# Approximate values from a learned model (not simulated directly)

Calculations on TaAg3Te2O2 (Cmm2) with ML-r²SCAN and r²SCAN+rVV10 yield a static k value of 8.9. With ML-HSEsol, we obtain for In2BaTe4 (P-6m2) a static k value of 11.2. With ML-r²SCAN and r²SCAN+rVV10, we obtain for Al2NaCsBr8 (P-1) a static k value of 5.27. With ML-r2SCAN meta-GGA, we obtain for RaTe3O8 (P-1) a static k value of 19.8. With ML-HSE06+D3, we obtain for Bi2BaO4 (R-3m) a static k value of 11.9. Calculations on PdCs2Cl6 (Fm-3m) with ML-r²SCAN and r²SCAN+rVV10 yield a static k value of 5.20. Calculations on Ga8P2Se9 (R3) with ML-r²SCAN+rVV10 yield a static k value of 10.5. Calculations on InTlS2 (R-3m) with ML-DFT (PBEsol) yield a static k value of 38.5. With ML-r²SCAN+U, with HSE06's ε∞, we obtain for Rb2SiO4 (Fd-3m) a static k value of 6.6. Calculations on Mn3In4V6O24 (P-3) with ML-r²SCAN+U+rVV10, with HSE06's ε∞ yield a static k value of 11.3. With ML-r²SCAN+U and HSE06, we obtain for BaLaCrSnO6 (P-1) a static k value of 20.0. Calculations on GaCuBiAuS4 (I-4) with ML-r²SCAN and r²SCAN+rVV10 yield a static k value of 21.9.